ML-r2SCANh gives LiMgTiNbO6 (R3) a high-frequency dielectric constant ε_∞ of 4.29.
ML-r2SCAN+rVV10 gives the (110) face of orthorhombic CsLuMgSe3 (Cmcm, #63) (from the bulk band edges) an ionisation energy of 4.51 eV.